Neural-network predictions for possibly hypothetical materials

Au(100) contact to α-In2Se3 monolayer (octahedral In down) / ML-r2SCAN+rVV10 with HSE06 band edges (remark: this method failed a lab check) / n-type Schottky barrier height: -0.44 eV
Co(10-10) contact to SnO monolayer / ML-r2SCAN+rVV10 with HSE06 band edges (remark: this method failed a lab check) / n-type Schottky barrier height: 1.78 eV
VTe2 contact to SnSe monolayer / ML-r2SCAN+rVV10 with HSE06 band edges (remark: this method failed a lab check) / n-type Schottky barrier height: 1.34 eV
ZrC(100) contact to MoS2 monolayer / ML-r2SCAN+rVV10 with HSE06 band edges (remark: this method failed a lab check) / n-type Schottky barrier height: 0.17 eV
Mg(10-10) contact to GaS monolayer / ML-r2SCAN+rVV10 with HSE06 band edges (remark: this method failed a lab check) / n-type Schottky barrier height: 0.35 eV
TaS2 contact to BiOI monolayer / ML-r2SCAN+rVV10 with HSE06 band edges (remark: this method failed a lab check) / n-type Schottky barrier height: 1.22 eV
Ag(100) contact to h-BN monolayer / ML-r2SCAN+rVV10 with HSE06 band edges (remark: this method failed a lab check) / n-type Schottky barrier height: 2.47 eV
As(0001) contact to phosphorene monolayer / ML-r2SCAN+rVV10 with HSE06 band edges (remark: this method failed a lab check) / n-type Schottky barrier height: 0.61 eV
WSi2(110) contact to PtS2 monolayer / ML-r2SCAN+rVV10 with HSE06 band edges (remark: this method failed a lab check) / n-type Schottky barrier height: 1.09 eV
Ir(100) contact to Bi2Se3 monolayer / ML-r2SCAN+rVV10 with HSE06 band edges (remark: this method failed a lab check) / n-type Schottky barrier height: -0.50 eV
monolayer α-In2Se3 (tetrahedral In down) on Al(111) / ML-r2SCAN+rVV10 with HSE06 band edges (remark: this method failed a lab check) / n-type Schottky barrier height: 0.22 eV
PdTe2 contact to MoTe2 monolayer / ML-r2SCAN+rVV10 with HSE06 band edges (remark: this method failed a lab check) / n-type Schottky barrier height: 0.84 eV
monolayer SnS2 on Ru(0001) / ML-r2SCAN+rVV10 with HSE06 band edges (remark: this method failed a lab check) / n-type Schottky barrier height: 0.81 eV
RuAl(110) contact to MoSSe monolayer (S side down) / ML-r2SCAN+rVV10 with HSE06 band edges (remark: this method failed a lab check) / n-type Schottky barrier height: 0.67 eV
MoSi2(110) contact to GaTe monolayer / ML-r2SCAN+rVV10 with HSE06 band edges (remark: this method failed a lab check) / n-type Schottky barrier height: 0.49 eV
Cu(110) contact to PdS2 monolayer / ML-r2SCAN+rVV10 with HSE06 band edges (remark: this method failed a lab check) / n-type Schottky barrier height: 0.57 eV
Ag(100) contact to BiOI monolayer / ML-r2SCAN+rVV10 with HSE06 band edges (remark: this method failed a lab check) / n-type Schottky barrier height: -0.57 eV
Nb(110) contact to BiOBr monolayer / ML-r2SCAN+rVV10 with HSE06 band edges (remark: this method failed a lab check) / n-type Schottky barrier height: -0.67 eV
monolayer BiOI on Pt(111) / ML-r2SCAN+rVV10 with HSE06 band edges (remark: this method failed a lab check) / n-type Schottky barrier height: -0.13 eV
Ti(10-10) contact to PtSe2 monolayer / ML-r2SCAN+rVV10 with HSE06 band edges (remark: this method failed a lab check) / n-type Schottky barrier height: 1.77 eV
TiSe2 contact to BiOCl monolayer / ML-r2SCAN+rVV10 with HSE06 band edges (remark: this method failed a lab check) / n-type Schottky barrier height: 0.79 eV
monolayer GaTe on Cd(10-10) / ML-r2SCAN+rVV10 with HSE06 band edges (remark: this method failed a lab check) / n-type Schottky barrier height: 0.53 eV
monolayer PbI2 on Au(111) / ML-r2SCAN+rVV10 with HSE06 band edges (remark: this method failed a lab check) / n-type Schottky barrier height: 0.28 eV
Y(0001) contact to GaTe monolayer / ML-r2SCAN+rVV10 with HSE06 band edges (remark: this method failed a lab check) / n-type Schottky barrier height: 1.00 eV
Co(10-10) contact to WSSe monolayer (Se side down) / ML-r2SCAN+rVV10 with HSE06 band edges (remark: this method failed a lab check) / n-type Schottky barrier height: 0.85 eV
Zn(10-10) contact to GaS monolayer / ML-r2SCAN+rVV10 with HSE06 band edges (remark: this method failed a lab check) / n-type Schottky barrier height: 0.74 eV
monolayer phosphorene on Pd(111) / ML-r2SCAN+rVV10 with HSE06 band edges (remark: this method failed a lab check) / n-type Schottky barrier height: 0.50 eV
Rh(111) contact to PdS2 monolayer / ML-r2SCAN+rVV10 with HSE06 band edges (remark: this method failed a lab check) / n-type Schottky barrier height: 0.80 eV
Co(10-10) contact to SnS2 monolayer / ML-r2SCAN+rVV10 with HSE06 band edges (remark: this method failed a lab check) / n-type Schottky barrier height: 0.72 eV
Cr(100) contact to phosphorene monolayer / ML-r2SCAN+rVV10 with HSE06 band edges (remark: this method failed a lab check) / n-type Schottky barrier height: 0.89 eV
Co(0001) contact to α-In2Se3 monolayer (tetrahedral In down) / ML-r2SCAN+rVV10 with HSE06 band edges (remark: this method failed a lab check) / n-type Schottky barrier height: 0.14 eV